Estimates for ideal, clean interfaces

[surrogate r²SCAN+rVV10] gallium selenide (0001) [P63/mmc] deposited on RbErO2(10-14) [R-3m]: work of separation = 0.32 J/m²
[surrogate r²SCAN+rVV10] discandium carbide (0001) [P-3m1] deposited on Nb4O5(201) [P42/nmc]: work of separation = 3.1 J/m²
[surrogate r²SCAN+rVV10] barium titanate (100) [P4mm] deposited on SrZn2As2(10-11) [P-3m1]: work of separation = 1.22 J/m²
[surrogate r²SCAN+rVV10] iridium triarsenide (100) [Im-3] deposited on platinum diarsenide (100) [Pa-3]: work of separation = 1.98 J/m²
[surrogate r²SCAN+rVV10] TiN(001) on PtCoO2(11−20) (delafossite structure) (remark: this method has passed no lab check, and failed one on pairs that react): work of separation = 2.21 J/m²
[surrogate r²SCAN+rVV10] ditantalum silicide (101) [I4/mcm] deposited on aluminum diboride (0001) [P6/mmm]: work of separation = 4.01 J/m²
[surrogate r²SCAN+rVV10] BaNb4O6(001) [P4/mmm] deposited on tantalum carbide (100) [Fm-3m]: work of separation = 1.22 J/m²
[surrogate r²SCAN+rVV10] SrCaGe(001) [Pnma] deposited on distrontium germanide (010) [Pnma]: work of separation = 1 J/m²
[surrogate r²SCAN+rVV10] aluminum arsenide (110) [F-43m] deposited on Sr3Sn2O7(100) [Cmcm]: work of separation = 0.71 J/m²
[surrogate r²SCAN+rVV10] titanium ditelluride (0001) [P-3m1] deposited on titanium diantimonide (101) [I4/mcm]: work of separation = 0.63 J/m²
[surrogate r²SCAN+rVV10] BaAg5(11-21) [P6/mmm] deposited on TbZn(110) [Pm-3m]: work of separation = 1.89 J/m²
[surrogate r²SCAN+rVV10] platinum(100) [Fm-3m] deposited on thallium tetrafluoroaluminate (001) [P4/mmm] (remark: this method failed a lab check: work of separation): work of separation = 0.71 J/m²
[surrogate r²SCAN+rVV10] Nb2B3(010) [Cmcm] deposited on praseodymium(III) oxide (110) [Ia-3] (remark: this method failed a lab check: work of separation): work of separation = 1.92 J/m²
[surrogate r²SCAN+rVV10] tantalum diarsenide (10-1) [C2/m] deposited on nickel(100) [Fm-3m]: work of separation = 2.99 J/m²
[surrogate r²SCAN+rVV10] YPd3(110) [Pm-3m] deposited on Mo3Ge(110) [Pm-3n]: work of separation = 4.35 J/m²
[surrogate r²SCAN+rVV10] R32 Ni3S2(21-31) on Pnma LaLuO3(111) (remark: this method failed a lab check: work of separation): work of separation = 1.11 J/m²
[surrogate r²SCAN+rVV10] molybdenum phosphide (0001) [P-6m2] deposited on aluminum(110) [Fm-3m]: work of separation = 4.4 J/m²
[surrogate r²SCAN+rVV10] R-3m Pt2Te3(0001) on I4/m Nb5Se4(110): work of separation = 0.55 J/m²
[surrogate r²SCAN+rVV10] magnesium(0001) [P63/mmc] deposited on ditungsten boride (001) [I4/mcm]: work of separation = 3.04 J/m²
[surrogate r²SCAN+rVV10] R-3m PdCoO2(0001) on Fm-3m VN(100): work of separation = 3.25 J/m²
[surrogate r²SCAN+rVV10] TiW(111) [Fd-3m] [bcc (111)] deposited on Ag2ZnSiS4(010) [Pc] (remark: this method failed a lab check: work of separation): work of separation = 2.34 J/m²
[surrogate r²SCAN+rVV10] platinum diselenide (0001) [P-3m1] deposited on aluminum fluoride (0001) [R-3c] (remark: this method failed a lab check: work of separation): work of separation = 0.17 J/m²
[surrogate r²SCAN+rVV10] P6/mmm NdGa2(10-11) on Pm-3m MgPd(100): work of separation = 2.8 J/m²
[surrogate r²SCAN+rVV10] Cmcm SrSn(010) on F-43m LiZnN(110) (remark: this method failed a lab check: work of separation): work of separation = 1.11 J/m²